Approximate values from a learned model.

ML-r²SCAN predicts that Zn2PtMg (#139) has a compression modulus of 124 GPa.
ML-r²SCAN+U gives the (10-2) surface of RuCo2Ba2Cl6F6 (#14) (from the bulk band edges) an ionisation energy of 6.04 eV.
ML-HSE predicts that melt-quenched amorphous germanium-selenium (32 at.% Ge and 68 at.% Se) (remark: a learned potential made the glass) has a predicted gap without tail states of 2.26 eV.
ML-GGA-PBEsol predicts that the (211) surface of Ru4Zn3Al (Im-3m) has a γ_surf of 2.37 J m⁻².
ML-r²SCAN+U predicts that Zn2V5K2P2O17 (#12) has a predicted bandgap energy of 0.70 eV.
an ML model of an optimally tuned hybrid with spin-orbit coupling predicts that BiAcSr10As2Se10 (#7) has a predicted bandgap energy of 1.84 eV.
ML-HSE gives a substitutional lithium impurity at the zinc site (Li_Zn) in ZnSe (#216) (remark: further charges may be stable) an acceptor ionization energy (0/−1) of 0.08 eV.
ML-r²SCAN+rVV10 with HSE06 band edges predicts that Fm-3m CaS(100) on I-42d CuGaS2(110), fit 2 has an Ev(film) - Ev(substrate) of -0.95 eV.
ML-r²SCAN+rVV10 predicts that amorphous Al85Bi15 oxide (remark: a learned potential made the glass) has a mass density ρm of 4.34 g/cc.
ML-HSE gives Tc2Pb2CO4F7 (C2/m) an optical dielectric constant of 3.53.
ML-r²SCAN gives Ga31HoO48 (#1) (at T = 300 K) a lattice thermal conductivity κ_pure of isotopically pure material of 8.0 W m⁻¹ K⁻¹.
ML-r²SCAN gives the (11-23) surface of CoTh3Si4 (#146) a γ_surf of 1.31 J m⁻².
ML-r²SCAN+rVV10 predicts that amorphous W73P27 oxide (remark: a learned potential made the glass) has a tensile modulus of 39.6 GPa.
ML-r²SCAN+rVV10 gives C6H12PTeN3 (#160) a me* of 1.72 m_e.
ML-r²SCAN predicts that La2CoIr3Si4 (P-4m2) has a predicted bandgap energy of 0.00 eV.
ML-r²SCAN gives Mg2Ni3Si (P4132) an electrical resistivity at 300 K of 23.8 μΩ·cm.
ML-r²SCAN and HSE06 gives RbBiSe2 (R-3m) a static relative permittivity of 37.3.
ML-r²SCAN predicts that the (100) surface of IrRuVMg (#216) has a work function of 3.72 eV.
ML-r²SCAN+rVV10 predicts that the Pb(001)/La2SiO5(−101) (X1 oxyorthosilicate type) interface (remark: this method failed a lab check) has a separation work of 0.45 J m⁻².
ML-DD-RSH-CAM gives a substitutional aluminum impurity at the magnesium site (Al_Mg) in InMg2AgSe4 (#121) (remark: further charges may be stable) a (+1/0) charge transition level above the VBM of 2.87 eV.
ML-r²SCAN+rVV10 gives AlCs2OHF5 (#3) a ΔEf of -2.99 eV atom⁻¹.
ML-HSE gives a substitutional nitrogen impurity at the oxygen site (N_O) in SrO2 (#15) (remark: further charges may be stable) a (+1/0) charge transition level above the VBM of 1.44 eV.
ML-r²SCAN+rVV10 with HSE06 band edges gives a SiO2(001) (P41212)/orthorhombic FeSe2(101) stack an Ev(film) - Ev(substrate) of -3.27 eV.
ML-HSE predicts that a substitutional strontium impurity at the mercury site (Sr_Hg) in HgMg2S3 (#9) (remark: further charges may be stable) has a (+1/0) charge transition level above the VBM of 0.20 eV.
ML-r²SCAN predicts that the (1-10) surface of NaAsP2O7 (#1) (from the bulk band edges) has an ionisation energy of 7.82 eV.
ML-r²SCAN+rVV10 gives the Ag(110)/1L-α-In2Se3 (octahedral In down) contact an unrelaxed work of separation W_sep of 0.91 J m⁻².
ML-r²SCAN gives a dilute solid solution of hafnium in fcc Zn an enthalpy of solution from the pure element of -0.21 eV.
ML-r²SCAN predicts that the CoCr/amorphous ZrO2 interface, with 7 O/nm² at the interface (remark: a learned potential made the glass; this method failed a lab check) has an effective work function (EWF) of 4.78 eV.
ML-r²SCAN+rVV10 predicts that NpLaK2S4 (#10) has a predicted bandgap energy of 0.87 eV.
ML-HSE06 + SOC gives the In0.0625Al0.6875Ga0.25N/Al0.1875Ga0.8125N heterojunction on a (0001) AlN substrate (remark: this method failed a lab check) an Ev(first layer) - Ev(second layer) of -0.32 eV.
ML-r²SCAN predicts that the InLa/amorphous HfO2 interface, with 7 O/nm² at the interface (remark: a learned potential made the glass) has an unrelaxed work of separation of 3.32 J m⁻².
ML-r²SCAN+rVV10 predicts that the Ag(111)/VN(001) (rock salt type) interface (remark: this method failed a lab check) has a separation work of 1.34 J m⁻².